Wherever a method is named below, the value is a machine-learned estimate of what it would give, not a calculation or measurement. Some random noise has been added.

ML-r2SCAN+rVV10 puts the interfacial work of separation (both surfaces relaxed, impurity retained by the one that binds it more strongly) for the interface between Nb(110) and baddeleyite-type HfO2(-111) containing F at a coverage of 0.36 ML (remark: this method failed a lab check: a work of adhesion's change between two substrates) at 1.4 J/m².
Note on the Sr(111)/TaN-ended Ta2N(-12-11) junction incorporating Cl at an areal density of 12.7 nm^-2 (remark: this method has passed no lab check, and failed one on pairs that react): interfacial work of separation (both surfaces relaxed, impurity retained by the one that binds it more strongly) with ML-r2SCAN+rVV10 is 0.6 J/m².
ML-r2SCAN | Mo(110) deposited over N at 3.4 atoms per nm² on polar orthorhombic hafnia-type ZrO2(210) (remark: not checked against measurements) | relaxed work of separation (cost per unit area of detaching the film, with the impurity on the more favourable face) | about 1.2 J/m²
With the ML-r2SCAN functional, the relaxed film-substrate work of separation for the Ag(001)/tetragonal zirconia-type ZrO2(001) interface after the addition of 7.7 F atoms per square nanometre (remark: not checked against measurements) works out to about 1.03 J/m².
For the interfacial work of separation (both surfaces relaxed, impurity retained by the one that binds it more strongly) for the Ba(110)-on-Ni2Si(100) interface carrying 6.8 atoms of O per square nanometre (remark: this method has passed no lab check, and failed one on pairs that react), the ML-r2SCAN+rVV10 value is 0.6 J/m².
With ML-r2SCAN+rVV10, the work of separation (relaxed, with the impurity staying on whichever surface gives the lower energy) for an overlayer of Nb(110) on LiF(110) with 7.5 H atoms per square nanometre at the buried interface (remark: this method failed a lab check: a work of adhesion's change between two substrates) is about 0.6 J/m².
For the work of separation after relaxation of Pt(111) on TiSi-ended Ti5Si3(0001) with a sheet density of 6.3e14 S atoms per cm² trapped beneath the film (remark: not checked against measurements), ML-r2SCAN yields 1.37 J/m².
The short answer is that the ML-r2SCAN+rVV10 relaxed separation energy per unit area for an overlayer of Ag(001) on Si-ended V3Si(111) with O impurities at 8.8e14 cm⁻² at the buried interface (remark: this method has passed no lab check, and failed one on pairs that react) is about 1.1 J/m².
ML-r2SCAN+rVV10 | the Cu(111)-on-MoO2(100) interface carrying 0.60 ML of B (remark: this method has passed no lab check, and failed one on pairs that react) | relaxed separation work | about 2.33 J/m²
Result for a layer of Ti(0001) on a substrate of WC-ended W2C(110) with C at a coverage of 1/3 ML sandwiched between them (remark: not checked against measurements), ML-r2SCAN level, work of separation (relaxed, with the impurity staying on whichever surface gives the lower energy): about 5.04 J/m².
If ML-r2SCAN+rVV10 is used for Mo(110) bonded to TiN(110) with C at 11.9 atoms per nm² in between (remark: this method has passed no lab check, and failed one on pairs that react), the resulting relaxed work of adhesion is 3.1 J/m².
Next is WSi2(001) coated with Ga(010), with 3.2e14 atoms/cm² of F at the boundary (remark: this method has passed no lab check, and failed one on pairs that react), where ML-r2SCAN+rVV10 puts the impurity-modified work of separation at 1.4 J/m².
According to ML-r2SCAN+rVV10, the impurity-modified work of separation for the Nb(110)/LiTaO3(10-10) interface with 1.2e15 Al atoms per square centimetre (remark: this method failed a lab check: a work of adhesion's change between two substrates) equals about 1.4 J/m².
In the ML-r2SCAN description of In(101) in contact with Al-ended AlB2(0001) across an interface containing an amount of Cl equivalent to 1.29 ML (remark: not checked against measurements), the interfacial work of separation is about 0.1 J/m².
The entry for a film of Al3Sc(111) on PtCoO2(01-12) with F at 0.62 monolayer coverage at the interface (remark: not checked against measurements) records the ML-r2SCAN relaxed work of separation as 1.19 J/m².
